Estimated by a model fitted to DFT

Compound  Theory  Remark  Result
Cu₃Au(111)–olivine-type BeAl₂O₄(100) interface  ML-r2SCAN+rVV10  this method failed a lab check: a work of adhesion's change between two substrates  interface separation energy 1.5 J/m^2
CsF(100) (Fm3̄m)/PdP₂O₆(010) (Pmna)  ML-r2SCAN+rVV10  -  work of separation per unit area 0.4 J/m^2
Pt(110) (Fm3̄m)/SrZn₂P₂(101̄1) (P3̄m1)  ML-r2SCAN+rVV10  this method failed a lab check: work of separation  work of separation per unit area 2.8 J/m^2
IrSi(101) (Pnma)/CaTa₄O₁₁(101̄2) (P6₃22)  ML-r2SCAN+rVV10  this method failed a lab check: work of separation  work of separation per unit area 1.8 J/m^2
Al(001)–rhenium trioxide-type ReO₃(110) interface  ML-r2SCAN+rVV10  this method has passed no lab check, and failed one on pairs that react  interface separation energy 1.6 J/m^2
Cu(110) (Fm3̄m)/TiAl₃(101) (I4/mmm)  ML-r2SCAN+rVV10  -  work of separation per unit area 3.7 J/m^2
YCu₅(101̄0) (P6/mmm)/Ni₂B(101) (I4/mcm)  ML-r2SCAN+rVV10  -  work of separation per unit area 3.7 J/m^2
NiAl(110)–O-terminated delafossite-type PdCoO₂(0001) interface  ML-r2SCAN+rVV10  this method has passed no lab check, and failed one on pairs that react  interface separation energy 3.7 J/m^2
Pd₃Sn(110) (Pm3̄m)/AgCl(100) (Fm3̄m)  ML-r2SCAN+rVV10  this method failed a lab check: work of separation  work of separation per unit area 1.6 J/m^2
YNbO₄(010) (C2/c)/La₂O₂Te(101) (I4/mmm)  ML-r2SCAN+rVV10  -  work of separation per unit area 0.6 J/m^2
VTc(110) (Pm3̄m)/LaOF(101) (P4/nmm)  ML-r2SCAN+rVV10  this method failed a lab check: work of separation  work of separation per unit area 1.4 J/m^2
Bi(0001) on Al-ended Ti2AlN(0001) (211 MAX structure)  ML-r2SCAN+rVV10  this method has passed no lab check, and failed one on pairs that react  interface separation energy 0.7 J/m^2
CuAl₂(211) (I4/mcm)/BaAg₂(011) (Imma)  ML-r2SCAN+rVV10  -  work of separation per unit area 1.6 J/m^2
MoTe₂(001) (P2₁/m)/TbVO₄(100) (I4₁/amd)  ML-r2SCAN+rVV10  this method failed a lab check: work of separation  work of separation per unit area 0.4 J/m^2
CaMoO₄(001) (I4₁/a)/BN(100) (F4̄3m)  ML-r2SCAN+rVV10  -  work of separation per unit area 2.8 J/m^2
Pmmn Ag3Sn(001) on Cmc21 WP2(010)  ML-r2SCAN+rVV10  -  work of separation per unit area 1.2 J/m^2
KLaTe₂(011̄2) (R3̄m)/HfS₂(0001) (P3̄m1)  ML-r2SCAN+rVV10  -  work of separation per unit area 0.1 J/m^2
Ca(111) (Fm3̄m)/CaMg₂Bi₂(0001) (P3̄m1)  ML-r2SCAN+rVV10  this method failed a lab check: work of separation  work of separation per unit area 0.9 J/m^2
PtSi(101) (Pnma)/Au(110) (Fm3̄m)  ML-r2SCAN+rVV10  -  work of separation per unit area 2.7 J/m^2
Fm-3m MgO(100) on Fm-3m HgF2(100)  ML-r2SCAN+rVV10  -  work of separation per unit area 1.2 J/m^2
La(0001) (P6₃/mmc)/Bi₂Te₃(0001) (R3̄m)  ML-r2SCAN+rVV10  this method failed a lab check: work of separation  work of separation per unit area 1.9 J/m^2
WB(001) (I4₁/amd)/HfZrO₄(110) (P1̄) [baddeleyite (110)]  ML-r2SCAN+rVV10  this method failed a lab check: work of separation  work of separation per unit area 1.5 J/m^2
Zn(0001)–spinel-type MgAl₂O₄(001) interface  ML-r2SCAN+rVV10  this method failed a lab check: a work of adhesion's change between two substrates  interface separation energy 0.4 J/m^2
ZrO₂(001) (P4₂/nmc)/Fe₂O₃(0001) (R3̄c)  ML-r2SCAN+rVV10  -  work of separation per unit area 1.2 J/m^2
Pb(001)–C-terminated ζ-Fe2N-type W₂C(110) interface  ML-r2SCAN+rVV10  this method has passed no lab check, and failed one on pairs that react  interface separation energy 1.4 J/m^2
Ta(110) on HfO2(111) (baddeleyite structure)  ML-r2SCAN+rVV10  this method failed a lab check: a work of adhesion's change between two substrates  interface separation energy 2.3 J/m^2
CoSn₂(101) (I4/mcm)/Co₂B(101) (I4/mcm)  ML-r2SCAN+rVV10  -  work of separation per unit area 2.9 J/m^2
TaC(100) (Fm3̄m)/SiB₃(100) (Imma)  ML-r2SCAN+rVV10  this method failed a lab check: work of separation  work of separation per unit area 3 J/m^2
Co(0001) (P6₃/mmc)/Nb₃Sn(111) (Pm3̄n)  ML-r2SCAN+rVV10  -  work of separation per unit area 3.6 J/m^2
Fm-3m YP(100) on I-42d MgGeAs2(001)  ML-r2SCAN+rVV10  this method failed a lab check: work of separation  work of separation per unit area 1.3 J/m^2
BiOF(001) (P4/nmm)/YTaO₄(001) (P2/c)  ML-r2SCAN+rVV10  -  work of separation per unit area 1.3 J/m^2
Mo(111) (Im3̄m)/ThCu₂P₂(101̄1) (P3̄m1)  ML-r2SCAN+rVV10  this method failed a lab check: work of separation  work of separation per unit area 2.8 J/m^2